| formula | space group | case | method | remark | result |
|---|---|---|---|---|---|
| Rb₂SnP₂Se₆ | P2₁/c | - | ML-r2SCAN+rVV10 | - | shear modulus 8.7 GPa |
| lanthanum tin fluoride (La₃Sn₂F) | Immm | (001) facet | ML-r2SCAN meta-GGA | - | electron work function 2.67 eV |
| interface between Al(001) and α-MoB-structured WB(110) | - | - | ML-r2SCAN+rVV10 | this method failed a lab check | ideal work of separation (W_sep) 2.84 J/m2 |
| amorphous Ge₃₇Si₁₈Se₄₅ | - | - | ML-r2SCAN+D3 | a learned potential made the glass | predicted electronic band gap ignoring tail states 1.46 eV |